Estimates from a network trained on simulations for possibly hypothetical materials (not simulated directly).

| Formula | Symmetry | Functional | Remark | Result |
|---|---|---|---|---|
| amorphous As29S6Se54Te11 | - | ML-DFT-HSE06 | a learned potential made the glass | estimated gap without tail states 2.00 eV |
| orthorhombic NbCu2TlS4 | Ama2 | ML-DFT-r2SCAN | - | mean lattice thermal conductivity with one isotope of each element at 300 K by the Boltzmann equation in r2SCAN 0.50 W/(m K) |
| monoclinic NiCo3Sn2Ta2Sb4 | C2 | ML-DFT-r2SCAN | - | estimated band gap 0.00 eV |
| glassy Si–Y–O–N (34.8 at.% Si, 3 at.% Y, 37.9 at.% O and 24.2 at.% N) | - | ML-DFT-r2SCAN | a learned potential made the glass | static dielectric constant 6.69 |